Machine-learning estimates, not calculations

With ML-estimated HSE06, we obtain for the nearest-neighbour pair of substitutional Li on the Hf site and P occupying one Hf site in Hf0.5Zr0.5O2 in hafnia's polar orthorhombic form, with Hf and Zr in alternate (001) planes a defect-pair binding energy for Li_Hf(-3) + P_Hf(+1) → Li_Hf–P_Hf(-2) of 1.13 eV. With ML-predicted HSE06, we obtain for O on S's site next to Sc on W's site in bulk 2H-WS2 a neutral binding energy of 0.65 eV. Calculations on B at a Zr site paired with a Cu interstitial in monoclinic ZrO2 with surrogate HSE06 yield an energy released by the reaction B_Zr(-1) + Cu_i(+2) → B_Zr–Cu_i(+1) of 1.9 eV. With surrogate HSE06, we obtain for the Mg_La-Sn_Al pair in rhombohedral LaAlO3 a binding energy (positive if they attract) (Fermi level at mid-gap) of 0.37 eV. With surrogate HSE06, we obtain for the C-on-Zn substitution immediately neighbouring substitutional Sn on the Zn site in zinc-blende ZnTe a complex binding energy for total charge 0 of 0.52 eV. Calculations on a complex of a C interstitial and interstitial Mn in silicon with estimated HSE06 yield a complex binding energy for total charge +1 of 2.13 eV. With ML-predicted HSE06, we obtain for a nearest-neighbor pair of a V_Si vacancy and Pt on the Si site in 4H-SiC (P63mc) an energy gain upon Pt_Si(+1) + v_Si(0) → Pt_Si–v_Si(+1) of 1.03 eV. With ML-predicted HSE06, we obtain for As substituting for N adjacent to one Al atom in place of a host B atom in bulk hexagonal BN a Fermi-level-dependent binding energy at the valence band's top of 1.66 eV.